Machine-learning estimates, not calculations

## monoclinic ZrO2 [P21/c], C at a Zr site next to In substituting for Zr
surrogate HSE06 results
remark: shallow levels aren't counted
CBM-referenced depth of ε(+1/0): 4.41 eV

## silicon, 1NN complex of the Sn_Si substitutional defect with an extra Mn atom between lattice sites
surrogate HSE06 results
remark: shallow levels aren't counted
E(+1/0) − E_VBM: 1.03 eV

## 4H-SiC, N_Si-O_i pair
surrogate HSE06 results
energy lowering upon pairing, N_Si(-1) + O_i(0) → N_Si–O_i(-1): 2.45 eV

## α-quartz SiO2 [P3221], interstitial Cr next to interstitial O
estimated HSE06 results
remark: shallow levels aren't counted
0/-1 level relative to the VBM: 4.66 eV